Machine-learning estimates, not calculations

| crystal | method | remark | work of separation W_sep [J m-2] |
|---|---|---|---|
| Pm-3m LuPd(111) on Pm-3m FeNi3(100) | ML-estimated r²SCAN+rVV10 | - | 3.43 |
| P4/nmm PaAs2 (001) on an I4/mmm VNi3 (001) substrate | ML-estimated r²SCAN+rVV10 | - | 2.96 |
| P-3m1 CaMg2Sb2 (0001) on a P-3c1 Mg4Nb2O9 (0001) substrate | ML-estimated r²SCAN+rVV10 | - | 1.04 |
| Fd-3m LuIr2 (100) on a Fm-3m K2Pt (110) substrate | ML-estimated r²SCAN+rVV10 | this method failed a lab check: work of separation | 1.65 |
| Fm-3m Ag(111) on Pnma YAlO3(100) | ML-estimated r²SCAN+rVV10 | this method failed a lab check: work of separation | 0.93 |
| P-62m Pd2Ge(11-21) on Pmmn Ag3Sn(001) | ML-estimated r²SCAN+rVV10 | - | 2.08 |
| Pm-3m Ba3SnO(110) on P63/mmc V2AlC(0001) | ML-estimated r²SCAN+rVV10 | - | 1.34 |
| R-3m Bi(01-12) on P6/mmm MgB2(10-11) | ML-estimated r²SCAN+rVV10 | - | 1.29 |